Estimates for ideal, clean interfaces

CsCl-type SmRh (100) with a B2 TiTc (110) overlayer by estimated r2SCAN+rVV10 -> ideal work of separation 4.32 J/m^2
CuPd (110)–Ta2O5 (111) interface by estimated r2SCAN+rVV10 (remark: this method failed a lab check: a work of adhesion's change between two substrates) -> ideal work of separation 1.09 J/m^2
Pbam Y4C5(100) on P63/mmc Lu(10-11) by estimated r2SCAN+rVV10 -> ideal work of separation 2.29 J/m^2
hexagonal V2AlC (0001) with a cubic SrHg (111) overlayer by estimated r2SCAN+rVV10 -> ideal work of separation 2.37 J/m^2
cubic HfO2 (110) with a rhombohedral Ga2O3 (01-12) overlayer by estimated r2SCAN+rVV10 -> ideal work of separation 2.1 J/m^2
cubic Cs2SnCl6 (111) with a hexagonal Mg (0001) overlayer by estimated r2SCAN+rVV10 (remark: this method failed a lab check: work of separation) -> ideal work of separation 0.99 J/m^2
tetragonal BaHI (001) with a body-centered tetragonal In (101) overlayer by estimated r2SCAN+rVV10 (remark: this method failed a lab check: work of separation) -> ideal work of separation 0.25 J/m^2
Fm-3m Au(110) on F-43m BN(110) by estimated r2SCAN+rVV10 (remark: this method failed a lab check: work of separation) -> ideal work of separation 0.8 J/m^2
TaN (11-20) (P-6m2) with a tetragonal MoO2 (101) overlayer by estimated r2SCAN+rVV10 -> ideal work of separation 3.71 J/m^2
C2/c Li3TaO4(001) on Fm-3m SrF2(110) by estimated r2SCAN+rVV10 -> ideal work of separation 0.96 J/m^2
cubic NiAl (110) with a Cu3Au-type PaIr3 (100) overlayer by estimated r2SCAN+rVV10 -> ideal work of separation 4.42 J/m^2
C2/m MnPS3(001) on P-3m1 Mg3Nb6O11(0001) by estimated r2SCAN+rVV10 -> ideal work of separation 0.83 J/m^2
P21/c Pt5Se4(001) on Fm-3m NiSi2(110) by estimated r2SCAN+rVV10 -> ideal work of separation 1.62 J/m^2
Ca(111) on MgF2(100) (rutile structure) by estimated r2SCAN+rVV10 (remark: this method failed a lab check: a work of adhesion's change between two substrates) -> ideal work of separation 0.49 J/m^2
fcc Ni (110) with a tetragonal ZrH2 (101) overlayer by estimated r2SCAN+rVV10 -> ideal work of separation 3.36 J/m^2
monoclinic TaON (11-1) with an orthorhombic Nb5B6 (010) overlayer by estimated r2SCAN+rVV10 (remark: this method failed a lab check: work of separation) -> ideal work of separation 3.3 J/m^2
tetragonal Ta2B (211) with a fcc Ni (100) overlayer by estimated r2SCAN+rVV10 -> ideal work of separation 5.01 J/m^2
tetragonal CuAu (001) with a rutile RuO2 (100) overlayer by estimated r2SCAN+rVV10 -> ideal work of separation 2.27 J/m^2
orthorhombic PtGe2 (101) with a hexagonal MgB2 (10-11) overlayer by estimated r2SCAN+rVV10 -> ideal work of separation 2.36 J/m^2
Fm-3m ZrC(100) on P6/mmm SrPd5(10-10) by estimated r2SCAN+rVV10 -> ideal work of separation 3.06 J/m^2
Fm-3m HfN(100) on P42/mmc PtS(001) by estimated r2SCAN+rVV10 (remark: this method failed a lab check: work of separation) -> ideal work of separation 2.14 J/m^2
rock-salt TbN (100) with an orthorhombic Pd3Te2 (010) overlayer by estimated r2SCAN+rVV10 (remark: this method failed a lab check: work of separation) -> ideal work of separation 1.68 J/m^2
hexagonal SrAg5 (0001) with an orthorhombic BaAg2 (011) overlayer by estimated r2SCAN+rVV10 -> ideal work of separation 1.35 J/m^2
trigonal SrZn2P2 (10-11) with a Pu2C3-type Y2C3 (100) overlayer by estimated r2SCAN+rVV10 (remark: this method failed a lab check: work of separation) -> ideal work of separation 1.36 J/m^2